Estimated by a model fitted to DFT

According to surrogate r2SCAN, Ge on Si moving with a neighbouring V_Si in orthorhombic NiSi has a migration barrier of 1.61 eV.
At the surrogate HSE06 level, substitutional Mn on the Ga site with the Fe-on-Ga substitution as its nearest neighbour in wurtzite GaN (remark: shallow levels aren't counted) shows a thermodynamic 0/-1 level above the valence band of 1.59 eV.
According to estimated HSE06, N on C's site next to Sr on C's site in cubic diamond (C) has an energy lowering upon pairing, N_C(+1) + Sr_C(-2) → N_C–Sr_C(-1) of 5.16 eV.
At the ML-estimated HSE06 level, a complex of the C-on-O substitution and substitutional Zn on the La site at nearest-neighbour separation in hexagonal La2O3 (remark: shallow levels aren't counted) shows a transition level below conduction band (-1/-2) of 1.85 eV.
At the surrogate HSE06 hybrid DFT level, a Mg-for-Hf substitution neighboring a vanadium interstitial defect in baddeleyite-type hafnium(IV) oxide shows a binding energy (EF at midgap, positive means attraction) of 2.17 eV.
According to estimated HSE06, a nearest-neighbor pair of a Zn_i interstitial and a Fe atom occupying a Zn site in wurtzite ZnO has a binding energy (positive if they attract) (between neutral defects) of 0.76 eV.
According to ML-HSE06, the C_O-P_O pair in α-quartz GeO2 (remark: shallow levels aren't counted) has a E(+1/0) − E_VBM of 3.37 eV.
According to ML-HSE06, Si on the Ga site next to interstitial F in beta-Ga2O3 (space group C2/m) (remark: shallow levels aren't counted) has a transition level above valence band (+1/0) of 0.94 eV.
At the ML-HSE06 level, Ga occupying one O site immediately neighbouring Zr substituting for Sn in romarchite (SnO) shows a charge-conserving binding energy for Ga_O(+3) + Zr_Sn(0) → Ga_O–Zr_Sn(+3) of 0.27 eV.
According to ML-hybrid DFT (HSE06), a complex of chromium at an interstitial site and vanadium at an interstitial site in Si has a binding energy of the complex for Cr_i[0] + vanadium_i[0] ⇌ (Cr_i-vanadium_i)[0] (> 0 is attractive) of 1.11 eV.
At the surrogate HSE06 level, an O atom occupying a Mg site beside a Ge_Mg substitution in rock-salt MgO shows a binding energy (positive if they attract) (Ge_Mg(0) + O_Mg(-3) → Ge_Mg–O_Mg(-3)) of 2.34 eV.
At the ML-estimated HSE06 level, the nearest-neighbour pair of substitutional F on the O site and the B_Al substitutional defect in α-Al2O3 shows a binding energy (positive if they attract) (Fermi level at mid-gap) of 0.66 eV.
At the ML-predicted HSE06 level, potassium migration by the vacancy mechanism in SiC (space group P63mc) (4H, on C's site, paired with a vacancy of C, charge +1) shows a long-range migration barrier of 4.76 eV.
According to ML-predicted HSE06, a nearest-neighbor pair of interstitial Na and a Na atom at an interstitial site in α-quartz SiO2 (remark: shallow levels aren't counted) has a transition level above valence band (+2/0) of 5.13 eV.
At the estimated HSE06 level, a Mg atom occupying a Ga site beside Mg at a Ga site in zinc-blende GaAs shows a binding energy (positive if they attract) (Mg_Ga(-1) + Mg_Ga(-1) + h⁺ → Mg_Ga–Mg_Ga(-1)) of -0.05 eV.
At the ML-estimated HSE06 level, substitutional La on the In site immediately neighbouring a single Mo atom replacing In in zinc-blende InP (remark: shallow levels aren't counted) shows a +3/+2 level, VBM-referenced of 0.19 eV.
At the ML-HSE06 level, the Te_N-Fe_i pair in beta-Si3N4 (space group P63/m) shows a complex binding energy with E_F at the conduction band's bottom of 0.39 eV.
At the ML-HSE06 level, the 1NN complex of Mn on the In sublattice with an interstitial Cu atom in c-In2O3 (remark: shallow levels aren't counted) shows a E_C − ε(+2/+1) of 1.05 eV.
According to surrogate HSE06, the B vacancy next to a Cl atom at an interstitial site in h-BN (space group P63/mmc) has a defect-pair binding energy for v_B(-1) + Cl_i(-1) → v_B–Cl_i(-2) of 5.05 eV.
According to ML-estimated HSE06, a complex of manganese on the aluminum site and phosphorus replacing a nitrogen atom in wurtzite AlN has a binding energy of the pair in charge state -1 of 0.28 eV.
According to estimated HSE06, the F_O-Cu_i pair in anatase (TiO2) has an equilibrium binding energy at mid-gap of -0.23 eV.
According to ML-predicted HSE06, a C_O substitution paired with a vacant Zr site in monoclinic ZrO2 has an energy lowering upon pairing, C_O(+4) + v_Zr(-4) → C_O–v_Zr(0) of 5.59 eV.
At the ML-predicted HSE06 level, the As_O-Lu_Zr pair in zircon (ZrSiO4) shows a binding energy associated with As_O(+5) + Lu_Zr(-1) → As_O–Lu_Zr(+4) of 2.04 eV.
According to surrogate HSE06, the 1NN complex of substitutional La on the Ga site with the N_i defect in InGaZnO4 (space group P2/m) (an ordered alloy) has a defect-pair binding energy for La_Ga(0) + N_i(-1) → La_Ga–N_i(-1) of 0.31 eV.
According to ML-HSE06, a complex of Mg at a site normally held by Ga and substitutional O on the P site at nearest-neighbour separation in zinc-blende GaP has a charge-conserving binding energy for Mg_Ga(-1) + O_P(0) → Mg_Ga–O_P(-1) of 0.93 eV.
According to ML-predicted HSE06, a Fe_Al substitution paired with a hydrogen atom at an interstitial site in rhombohedral LaAlO3 has a neutral binding energy of 2.5 eV.
According to ML-HSE06, the Au_Si-P_Ge pair in SiGe, ordered as zinc blende (the real alloy is random) (remark: shallow levels aren't counted) has a 0/-1 level, VBM-referenced of 0.61 eV.
At the ML-predicted HSE06 level, C on O's site next to interstitial Fe in ceria (CeO2) shows a fixed-charge binding energy (q = 0) of 1.46 eV.